# Learned estimates of DFT results for known or invented materials

| crystal | space group | system | method | remark | result |
|---|---|---|---|---|---|
| NaTh2Cr5C11Se8 | P-6m2 | - | ML-DFT (r2SCAN) | - | formation energy -0.65 eV/atom |
| Y₂O₃–TeO₂ glass (58.7 mol% Y₂O₃, 41.3 mol% TeO₂) | - | - | ML-r2SCAN+rVV10 | a learned potential made the glass | elastic modulus 88 GPa |
| AlBe₄Fe | F4̄3m | - | ML-DFT (r2SCAN) | - | resistivity ρ at 300 K 23.6 μΩ·cm |
| OsIrZn₂Hf₄ | P4̄m2 | (101) facet | ML-r2SCAN+rVV10 | - | workfunction 3.89 eV |
| Ge₂₃Sb₁₅Se₆₂ glass (at.%) | - | - | ML-r2SCAN+D3 | a learned potential made the glass | form. energy -0.18 eV/atom |
| CdK₄F₆ | R3̄c | (101̄7) facet | ML-DFT (r2SCAN) | - | surface energy σ 0.36 J/m2 |
| OsTlO₃ | R3 | (011̄2) facet | ML-r2SCAN+rVV10 | - | ionization potential 4.84 eV |
| SnTiMg₂CeSe₈ | P3₂21 | - | ML-r2SCAN and HSE06 | - | total (electronic + ionic) dielectric constant 22.9 |
| Bi₂SrO₄ | I4₁ | - | ML-DFT (r2SCAN) | - | CBM effective mass 0.90 m₀ |
| a-SiO₂/(Lu,Rb)O_x/a-HfO₂ (Lu:Rb = 50:50 in the interlayer) | - | - | ML-DFT (r2SCAN) | a learned potential made the glass; this method failed a lab check; the HfO2 is largely crystalline | shift in threshold voltage -1.133 V |
| Ga₇Sr₃Ba₂ | Pmmm | - | ML-DFT (r2SCAN) | - | K_0 35.6 GPa |
| RuTlKICl₅ | C2/c | - | ML-hybrid DFT (HSE06) | - | predicted bandgap energy 1.56 eV |
| P42/nmc ZrO2(100) on Pnma CaSc2O4(100), fit 2 | - | - | ML-r2SCAN+rVV10 with HSE06 band edges | - | valence band offset (ZrO₂ relative to CaSc₂O₄) -0.52 eV |
| amorphous B51Si49 oxynitride with 50% N | - | - | ML-r2SCAN with HSE06's shift | a learned potential made the glass; this method failed a lab check | predicted Tauc gap energy E_T 4.93 eV |
| film of crystalline AlTi on a-HfSiO₄, with 7 O/nm² at the interface | - | - | ML-DFT (r2SCAN) | a learned potential made the glass | ideal work of separation with unrelaxed surfaces 1.81 J/m2 |
| Al4SrO7 | Pmn21 | Si on Al's site | ML-r2SCAN with HSE06 band edges | further charges may be stable | ε(0/1+) − E_v 5.77 eV |